Surrogate-model predictions

formula & method & remark & work per unit area to separate the interface into two free surfaces [J/m²] \\
\hline
cubic LaZn(111)/cubic magnesium germanide (111) & surrogate r²SCAN+rVV10 & this method failed a lab check: work of separation & 1.4 \\
fcc nickel(100)/cubic HoTl(100) & surrogate r²SCAN+rVV10 & - & 3.7 \\